Estimated by a model fitted to DFT

aluminum(110) on top of LuPd(110) by ML-predicted r2SCAN+rVV10 → work per unit area to separate the interface into two free surfaces 2.45 J m-2
gallium(001) on top of KYS2(10-14) by ML-predicted r2SCAN+rVV10 (remark: this method failed a lab check: work of separation) → work per unit area to separate the interface into two free surfaces 0.58 J m-2
P63/mmc Ru(10-11) on Im-3m Cr(110) by ML-predicted r2SCAN+rVV10 → work per unit area to separate the interface into two free surfaces 5.21 J m-2
barium(110)/γ-LiAlO2-type lithium aluminate (100) interface by ML-predicted r2SCAN+rVV10 (remark: this method failed a lab check: a work of adhesion's change between two substrates) → reversible work per unit area to separate the interface into two free surfaces 0.35 J m-2
P6422 TaSi2(10-10) on Fm-3m Ir(110) by ML-predicted r2SCAN+rVV10 → work per unit area to separate the interface into two free surfaces 5.73 J m-2
potassium magnesium fluoride (100) on top of cadmium fluoride (110) by ML-predicted r2SCAN+rVV10 → work per unit area to separate the interface into two free surfaces 0.91 J m-2
tin(110) on top of scandium monosilicide (001) by ML-predicted r2SCAN+rVV10 → work per unit area to separate the interface into two free surfaces 1.5 J m-2
Fm-3m Pt(111) on Pbcn FeAl3Si2(110) by ML-predicted r2SCAN+rVV10 → work per unit area to separate the interface into two free surfaces 4.56 J m-2